compound	space group	system	theory	remark	result
FeMnO4Y	#12	H in an interstitial position	an ML model of the study of a defect (r2SCAN, against HSE06's band edges)	further charges may be stable	ΔH_f of the defect at E_F = E_VBM + E_g/2 in its most favorable growth limit 0.93 eV
magnesium hafnate	#161	Cl atom occupying an O lattice site, in the growth that favours it most	ML-r2SCAN with HSE06 band edges	further charges may be stable	ΔH_f (E_F = E_VBM + E_g/2) 0.86 eV
indium fluoride	#167	Co in an interstitial position, in the growth that favours it most	ML-r2SCAN with HSE06 band edges	further charges may be stable	ΔH_f (E_F = E_VBM + E_g/2) -0.87 eV
Ca6HfO8	Fm-3m	Ho on Hf's site, in the growth that favours it most	ML-r2SCAN with HSE06 band edges	further charges may be stable	ΔH_f (E_F = E_VBM + E_g/2) 0.27 eV
CdS2Zn	#115	S-site vacancy, in the growth that favours it most	ML-r2SCAN with HSE06 band edges	further charges may be stable	ΔH_f (E_F = E_VBM + E_g/2) 1.43 eV
AgCsPS3	#14	Sr atom occupying an Ag lattice site	an ML model of the study of a defect (r2SCAN+rVV10, against HSE06's band edges)	further charges may be stable	ΔH_f of the defect at E_F = E_VBM + E_g/2 in its most favorable growth limit 1.74 eV
ScTiSbO6	P21212	interstitial H	an ML model of the study of a defect (r2SCAN, against HSE06's band edges)	further charges may be stable	ΔH_f of the defect at E_F = E_VBM + E_g/2 in its most favorable growth limit -0.28 eV
CdIn4P4Se	#160	N atom occupying a Se lattice site, in the growth that favours it most	ML-r2SCAN+rVV10 with HSE06 band edges	further charges may be stable	ΔH_f (E_F = E_VBM + E_g/2) 2.21 eV
Ag3S4Sb	#31	Na in an interstitial position	an ML model of the study of a defect (r2SCAN, against HSE06's band edges)	further charges may be stable	ΔH_f of the defect at E_F = E_VBM + E_g/2 in its most favorable growth limit 0.65 eV
Al2SeSi	#122	Si antisite on the Se site, in the growth that favours it most	ML-r2SCAN with HSE06 band edges	further charges may be stable	ΔH_f (E_F = E_VBM + E_g/2) 1.49 eV
Sc2S3	C2/m	Br on S's site, in the growth that favours it most	ML-r2SCAN with HSE06 band edges	further charges may be stable	ΔH_f (E_F = E_VBM + E_g/2) -0.46 eV
scandium nitride	#225	N interstitial, in the growth that favours it most	ML-r2SCAN with HSE06 band edges	further charges may be stable	ΔH_f (E_F = E_VBM + E_g/2) 5.06 eV